ML-HSE06+SOC predicts that Al0.875Ga0.125As0.625Sb0.375/GaP0.625Sb0.375 on InP(001) has an estimated E_g(GaP0.625Sb0.375) of 1.0 eV.

ML-r2SCAN gives CsAsF6 (R-3) an ab-plane effective electron mass of 0.9 m₀.